Estimates for ideal, clean interfaces

[ML-estimated r2SCAN+rVV10] LaBO₃ (100) [Pnma] on Bi₂SiO₅ (110) [Cmc2₁]: W_sep = 1.05 J m⁻²
[ML-estimated r2SCAN+rVV10] Fm-3m K2Te(111) on P-3m1 MgAl2C2(0001): W_sep = 0.32 J m⁻²
[ML-estimated r2SCAN+rVV10] Ni₃Si (111) [Pm-3m] on YCu₅ (11-21) [P6/mmm]: W_sep = 3.62 J m⁻²
[ML-estimated r2SCAN+rVV10] LaBi (100) [Fm-3m] on MoP (0001) [P-6m2]: W_sep = 2.44 J m⁻²
[ML-estimated r2SCAN+rVV10] WSi₂ (001) [I4/mmm] on MoS₂ (0001) [P6₃/mmc] (remark: this method failed a lab check: work of separation): W_sep = 0.55 J m⁻²
[ML-estimated r2SCAN+rVV10] LaMg (100) [Pm-3m] on ZrB₂ (11-20) [P6/mmm]: W_sep = 2.77 J m⁻²
[ML-estimated r2SCAN+rVV10] VB₂ (10-11) [P6/mmm] on WB₂ (0001) [P6₃/mmc]: W_sep = 5.25 J m⁻²
[ML-estimated r2SCAN+rVV10] SrZrO₃ (001) [Pnma] on LiF (100) [Fm-3m]: W_sep = 0.54 J m⁻²
[ML-estimated r2SCAN+rVV10] TaSi₂ (0001) [P6₄22] on SrSnO₃ (010) [Pnma] (remark: this method failed a lab check: work of separation): W_sep = 2.38 J m⁻²
[ML-estimated r2SCAN+rVV10] Ru₇B₃ (10-10) [P6₃mc] on BaSe₃ (001) [P-42₁m] (remark: this method failed a lab check: work of separation): W_sep = 2.2 J m⁻²
[ML-estimated r2SCAN+rVV10] CrO₂ (110) [P4₂/mnm] on Ag₂BaSnS₄ (010) [I222] (remark: this method failed a lab check: work of separation): W_sep = 0.68 J m⁻²
[ML-estimated r2SCAN+rVV10] SrNbO₃ (010) [Pnma] on NdZn (100) [Pm-3m]: W_sep = 2.49 J m⁻²
[ML-estimated r2SCAN+rVV10] Fm-3m Co2MnAl(110) on Fm-3m HoS(100): W_sep = 2.12 J m⁻²
[ML-estimated r2SCAN+rVV10] Fd-3m SrPd2(100) on I4/mmm BaO2(001) (remark: this method failed a lab check: work of separation): W_sep = 2.04 J m⁻²
[ML-estimated r2SCAN+rVV10] RuO₂ (100) (rutile type)–Bi (0001) interface (remark: this method has passed no lab check, and failed one on pairs that react): W_sep = 0.76 J m⁻²
[ML-estimated r2SCAN+rVV10] P63/mmc Hf(0001) on Imm2 Cu2GeTe3(101): W_sep = 2.5 J m⁻²